Estimated by a model fitted to DFT

* La(001) on ZrO2(111) (baddeleyite structure): ML-estimated r2SCAN+rVV10 (remark: this method failed a lab check: a work of adhesion's change between two substrates) work of interfacial separation per unit area 1.4 J/m2
* cubic CaO(100)/tetragonal BaMoO4(001) stack: ML-estimated r2SCAN+rVV10 interface separation energy 0.5 J/m2
* anti-ThCr2Si2-type La2BiO2(101)/face-centered cubic Al(100) stack: ML-estimated r2SCAN+rVV10 interface separation energy 1.2 J/m2
* Fm-3m TaN(100) on Fd-3m PrMg2(111): ML-estimated r2SCAN+rVV10 interface separation energy 2.2 J/m2
* cubic LaSe(100)/half-Heusler NdPdBi(100) stack: ML-estimated r2SCAN+rVV10 (remark: this method failed a lab check: work of separation) interface separation energy 1.2 J/m2
* AlN(11−20)–La(111) interface: ML-estimated r2SCAN+rVV10 (remark: this method failed its lab check) work of interfacial separation per unit area 2.1 J/m2
* face-centered cubic Al(100)/cubic BaSnO3(110) stack: ML-estimated r2SCAN+rVV10 (remark: this method failed a lab check: work of separation) interface separation energy 2.1 J/m2
* orthorhombic SrGa2Te4(110)/orthorhombic Pb3O4(110) stack: ML-estimated r2SCAN+rVV10 interface separation energy 0.6 J/m2
* orthorhombic VB(001)/hexagonal NbN(10-11) stack: ML-estimated r2SCAN+rVV10 interface separation energy 7.1 J/m2
* Cmcm FeAl6(001) on Pm-3m HoHg(110): ML-estimated r2SCAN+rVV10 interface separation energy 2.3 J/m2
* I-42d SiO2(101) on P42/mnm MgTa2O6(100): ML-estimated r2SCAN+rVV10 interface separation energy 2.8 J/m2
* rhombohedral KHoS2(10-14)/tetragonal ZnF2(101) stack: ML-estimated r2SCAN+rVV10 interface separation energy 0.8 J/m2
* hexagonal Nb4AlC3(0001)/tetragonal Sr2ZnN2(110) stack: ML-estimated r2SCAN+rVV10 (remark: this method failed a lab check: work of separation) interface separation energy 3 J/m2
* PtSi(210)–Zn(0001) interface: ML-estimated r2SCAN+rVV10 (remark: this method has passed no lab check, and failed one on pairs that react) work of interfacial separation per unit area 1.7 J/m2
* rhombohedral Y2C(0001)/cubic Na2Se(111) stack: ML-estimated r2SCAN+rVV10 (remark: this method failed a lab check: work of separation) interface separation energy 0.5 J/m2
* Fm-3m Rh(100) on Fd-3m HfMo2(111): ML-estimated r2SCAN+rVV10 interface separation energy 6.2 J/m2
* tetragonal TiSb2(101)/orthorhombic Y3Ge5(010) stack: ML-estimated r2SCAN+rVV10 interface separation energy 1.5 J/m2
* hexagonal PdTe(10-10)/tetragonal Ta2B(001) stack: ML-estimated r2SCAN+rVV10 interface separation energy 3.2 J/m2
* orthorhombic BaCO3(100)/monoclinic La2Si2O7(001) stack: ML-estimated r2SCAN+rVV10 interface separation energy 1.2 J/m2
* F-43m ZnS(100) on Fm-3m TbN(100): ML-estimated r2SCAN+rVV10 interface separation energy 1.1 J/m2
* Fm-3m Ag(111) on Fm-3m LaH2(110): ML-estimated r2SCAN+rVV10 interface separation energy 1.4 J/m2
* hexagonal V2AlC(0001)/GaSe(0001) (P63/mmc) stack: ML-estimated r2SCAN+rVV10 (remark: this method failed a lab check: work of separation) interface separation energy 1.4 J/m2
* β-Co(100)/tetragonal NbRu(110) stack: ML-estimated r2SCAN+rVV10 interface separation energy 4.8 J/m2
* B1 ErAs(100)/cubic Na2S(111) stack: ML-estimated r2SCAN+rVV10 (remark: this method failed a lab check: work of separation) interface separation energy 0.5 J/m2